Estimated by a model fitted to DFT

orthorhombic Sc2S3 (001) deposited on cubic CsBr (110) by ML-predicted r²SCAN+rVV10 -> interfacial work of separation 0.6 J/m2
P213 RhSi(111) on Fd-3m TiW(111) [bcc (111)] by ML-predicted r²SCAN+rVV10 -> interfacial work of separation 5.1 J/m2
β-Mo2N (100) deposited on bcc W (111) by ML-predicted r²SCAN+rVV10 -> interfacial work of separation 4.3 J/m2
Cd(0001) on SiO2(101) (α-cristobalite structure) by ML-predicted r²SCAN+rVV10 (remark: this method failed a lab check: a work of adhesion's change between two substrates) -> interfacial work of separation 0.3 J/m2
hexagonal Hf3Al3C5 (0001) deposited on rhombohedral SnSb2Te4 (0001) by ML-predicted r²SCAN+rVV10 (remark: this method failed a lab check: work of separation) -> interfacial work of separation 1.5 J/m2
C2/m Pt3Si(10-1) on Fm-3m PbTe(110) by ML-predicted r²SCAN+rVV10 (remark: this method failed a lab check: work of separation) -> interfacial work of separation 1.3 J/m2
Fm-3m BaS(100) on I-42d CuPN2(101) by ML-predicted r²SCAN+rVV10 -> interfacial work of separation 1.8 J/m2
Td-WTe2 (001) deposited on tetragonal Mo3B2 (110) by ML-predicted r²SCAN+rVV10 -> interfacial work of separation 1.6 J/m2
fcc Ag (110) deposited on η′-Cu6Sn5 (001) by ML-predicted r²SCAN+rVV10 -> interfacial work of separation 1.9 J/m2
Ni (111) in contact with Mg-terminated aluminium diboride-structured MgB2 (0001) by ML-predicted r²SCAN+rVV10 (remark: this method has passed no lab check, and failed one on pairs that react) -> interfacial work of separation 3.5 J/m2
bcc V (100) deposited on rhombohedral RbSmS2 (10-14) by ML-predicted r²SCAN+rVV10 (remark: this method failed a lab check: work of separation) -> interfacial work of separation 1.7 J/m2
hexagonal Ho (10-10) deposited on orthorhombic Pt3Ge2 (100) by ML-predicted r²SCAN+rVV10 -> interfacial work of separation 4.2 J/m2